# Output of a DFT surrogate for known or invented materials

crystal & symmetry & functional & bulk modulus [GPa] \\
\hline
Na$_{2}$HgGe$_{2}$S$_{6}$ & Cc, monoclinic & ML-DFT (r2SCAN) & 25.0 \\
Cr31RuO48 & R3 & ML-r²SCAN+U & 231 \\
LiZn$_{2}$GaO$_{4}$ & Pmn2$_{1}$, orthorhombic & ML-DFT (r2SCAN) & 125 \\
Pd$_{3}$IrSb$_{8}$ & R$\bar{3}$, rhombohedral & ML-DFT (r2SCAN) & 103 \\
BaMn$_{3}$Po$_{4}$ & Pban, orthorhombic & ML-r²SCAN+rVV10 & 27.3 \\
Ca$_{4}$La$_{2}$Hf$_{6}$Ta$_{6}$Al$_{9}$N$_{9}$ & Pm, monoclinic & ML-DFT-PBEsol & 130 \\
MoVSi$_{2}$ & Amm2, orthorhombic & ML-DFT (r2SCAN) & 204 \\
Na2Sr3Si3O10 & C2/c & ML-DFT (r2SCAN) & 78 \\
La$_{2}$AlGa$_{6}$ & Fd$\bar{3}$m, cubic & ML-DFT (r2SCAN) & 70 \\
C5H4N2O7U & P21/c & ML-r²SCAN+rVV10 & 26.0 \\
Li2Pb3ThTe6 & C2/m & ML-r²SCAN+rVV10 & 36.6 \\
Ba$_{3}$MnTa$_{2}$O$_{9}$ & P$\bar{3}$m1, trigonal & ML-r²SCAN+U & 145 \\
BeH$_{2}$HgN$_{5}$ & P2$_{1}$/c, monoclinic & ML-r²SCAN+rVV10 & 33.1 \\
Sr2ZrO4 & P-62m & ML-DFT (r2SCAN) & 116 \\
Y$_{5}$Sc$_{5}$Al$_{4}$ & P4mm, tetragonal & ML-DFT (r2SCAN) & 59 \\
Zn$_{2}$SnGe$_{2}$As$_{2}$Po & P$\bar{4}$m2, tetragonal & ML-DFT (r2SCAN) & 56 \\
Ca5LaMg6 & P3121 & ML-DFT (r2SCAN) & 26.7 \\
Mn$_{2}$Nb$_{7}$Al$_{14}$Cu & P$\bar{6}$2m, hexagonal & ML-DFT (r2SCAN) & 138 \\
LaTi$_{3}$O$_{6}$ & Cm, monoclinic & ML-r²SCAN+U & 150 \\
Ti$_{7}$SnO$_{16}$ & Pmmm, orthorhombic & ML-DFT (r2SCAN) & 225 \\
CoHf3N4 & P63/mmc & ML-DFT (r2SCAN) & 245 \\
LaMnRh$_{21}$C$_{11}$ & Pnma, orthorhombic & ML-DFT-PBEsol & 259 \\
TiZnRhSc & Pmmm, orthorhombic & ML-DFT (r2SCAN) & 131 \\
Ba$_{5}$Ti$_{10}$Be$_{5}$O$_{26}$ & P6/mmm, hexagonal & ML-DFT (r2SCAN) & 159 \\
Ce$_{4}$PtTe$_{2}$S & P2/m, monoclinic & ML-r²SCAN+rVV10 & 60 \\
TlScW$_{2}$O$_{8}$ & C2/c, monoclinic & ML-DFT (r2SCAN) & 105 \\
Ta$_{7}$C$_{6}$Bi$_{2}$ & P$\bar{3}$m1, trigonal & ML-DFT (r2SCAN) & 108 \\
Sm$_{3}$ScO$_{6}$ & R$\bar{3}$, rhombohedral & ML-DFT (r2SCAN) & 148 \\
H$_{2}$SiCO & Cmc2$_{1}$, orthorhombic & ML-r²SCAN+rVV10 & 31.4 \\
GePt2I6F6 & I-42m & ML-r²SCAN+rVV10 & 18.5 \\
SrSb$_{3}$C & Pm$\bar{3}$m, cubic & ML-DFT (r2SCAN) & 64 \\
Au$_{2}$RuO$_{5}$ & C2/m, monoclinic & ML-DFT (r2SCAN) & 36.3 \\